Machine-learning estimates, not calculations

Calculations on Pm-3m CuAu3(110) on P3121 GeO2(10-10) with ML-r2SCAN+rVV10 (remark: this method failed a lab check: work of separation) yield a work of separation of 1.96 J/m².
With ML-r2SCAN+rVV10, we obtain for a Cd(10-10)/FeB(001) stack a work of separation of 1.97 J/m².
Calculations on a FeCo(110)/SrZn2As2(10-11) stack with ML-r2SCAN+rVV10 (remark: this method failed a lab check: work of separation) yield a work of separation of 1.69 J/m².
Calculations on a Nb4O5(100)/Ni3C(01-12) stack with ML-r2SCAN+rVV10 yield a work of separation of 4 J/m².